Calculated results with some random noise added

{"compound": "monoclinic zirconium oxide", "space_group": "No. 14", "system": "calcium-niobium pair (Ca_Zr–Nb_Zr)", "method": "approximate HSE06 hybrid DFT", "remark": "the host may rearrange around Ca_Zr–Nb_Zr(+1)", "transition level (+1/-1) above E_v [eV]": 1.02}
{"compound": "gallium(III) nitride", "system": "carbon-scandium pair (C_N–Sc_Ga)", "method": "approximate HSE06 hybrid DFT", "acceptor level (0/-1) above E_v [eV]": 1.98}
{"compound": "polar orthorhombic hafnium dioxide", "space_group": "No. 29", "system": "nitrogen-scandium pair (N_O–Sc_Hf)", "method": "approximate HSE06 hybrid DFT", "transition level (0/-2) above E_v [eV]": 1.72}